Estimated by a model fitted to DFT

{"compound": "C", "space_group": "Fd-3m", "system": "substitutional B on the C site immediately neighbouring an extra H atom between lattice sites", "method": "estimated HSE06", "binding energy with pair and constituents neutral [eV]": 3.61}
{"compound": "theta-Al2O3", "space_group": "C2/m", "system": "Ca in place of one Al atom next to Ga substituting for Al", "method": "estimated HSE06", "association energy for Ca_Al(0) + Ga_Al(0) → Ca_Al–Ga_Al(0) [eV]": 0.03}
{"compound": "hexagonal GeO2", "system": "C on O's site next to Zr on Ge's site", "method": "surrogate HSE06", "neutral complex dissociation energy [eV]": -0.55}
{"compound": "cubic Sc2O3", "system": "C on O's site next to interstitial Be", "method": "surrogate HSE06", "energy released by the reaction C_O(-2) + Be_i(+2) → C_O–Be_i(0) [eV]": 2.84}
{"compound": "c-In2O3", "system": "Be_In-Si_In pair", "method": "ML-predicted HSE06", "pair binding energy at total charge +1 [eV]": 0.72}
{"compound": "zinc-blende GaSb", "system": "Cu_i defect and the N interstitial side by side", "method": "estimated HSE06", "binding energy (attraction positive) for Cu_i(+1) + N_i(-1) → Cu_i–N_i(0) [eV]": 0.67}
{"compound": "polar orthorhombic HfO2", "space_group": "Pca21", "system": "complex of Sr substituting for Hf and W in place of one Hf atom", "method": "ML-HSE06", "binding energy of the pair in charge state -6 [eV]": -0.87}
{"compound": "4H-SiC", "system": "complex of a Li atom occupying a Si site and an O_i interstitial", "method": "estimated HSE06", "binding energy of the complex formed via Li_Si(-2) + O_i(0) → Li_Si–O_i(-2) [eV]": 1.58}
{"compound": "rutile SnO2", "system": "Ca_Sn-Mn_Sn complex", "method": "ML-estimated HSE06", "binding energy (positive if they attract) (Ca_Sn(0) + Mn_Sn(+2) → Ca_Sn–Mn_Sn(+2)) [eV]": 1.13}
{"compound": "monoclinic ZrO2", "system": "As_Zr-Y_Zr complex", "method": "ML-estimated HSE06", "binding energy (positive if they attract) (As_Zr(+1) + Y_Zr(0) → As_Zr–Y_Zr(+1)) [eV]": 0.53}
{"compound": "hexagonal La2O3", "system": "Be_i defect with one S atom in place of a host O atom as its nearest neighbour", "method": "ML-predicted HSE06", "pair binding energy at total charge +6 [eV]": -0.85}
{"compound": "zinc-blende CdTe", "system": "nearest-neighbour configuration of the C-on-Cd substitution and Si on the Cd sublattice", "method": "surrogate HSE06", "fixed-charge binding energy for C_Cd(0) + Si_Cd(+2) → C_Cd–Si_Cd(+2) [eV]": 0.44}
{"compound": "CuAu-I ordered InGaAs2", "system": "Mo at a site normally held by In in the first coordination shell of P on the Ga sublattice, an ordered alloy", "method": "surrogate HSE06", "binding energy (positive if they attract) (Mo_In(0) + P_Ga(0) → Mo_In–P_Ga(0)) [eV]": 0.19}
{"compound": "zircon (ZrSiO4)", "system": "Ga on Si's site next to I on O's site", "method": "ML-estimated HSE06", "association energy for Ga_Si(+1) + I_O(+3) → Ga_Si–I_O(+4) [eV]": 2.12}
{"compound": "diamond-cubic Ge", "space_group": "Fd-3m", "system": "N_Ge-Cu_i pair", "method": "ML-HSE06", "Fermi-level-dependent binding energy at the conduction band's bottom [eV]": 1.11}
{"compound": "zinc-blende BAs", "system": "1NN complex of In at a site normally held by B with the Mo_B substitutional defect", "method": "surrogate HSE06", "E_B (neutral) [eV]": 0.06}